Machine-learning estimates, not calculations

When L10 NbIr(101) grown on CdSb-type ZnAs(010) is calculated with ML-r2SCAN+rVV10 (remark: this method failed a lab check: work of separation), the work of separation per unit area is 2.68 J/m^2.
We ran ML-r2SCAN+rVV10 on Pnma Ni3B(010) on I4/mmm WSi2(110) and found that its work of separation per unit area is 5.02 J/m^2.
When L12 NbRh3(100) grown on cubic TbHg(111) is calculated with ML-r2SCAN+rVV10, the work of separation per unit area is 3.59 J/m^2.
When Pm-3m Cu3Au(100) on Fd-3m Y2Ti2O7(100) is calculated with ML-r2SCAN+rVV10 (remark: this method failed a lab check: work of separation), the work of separation per unit area is 0.99 J/m^2.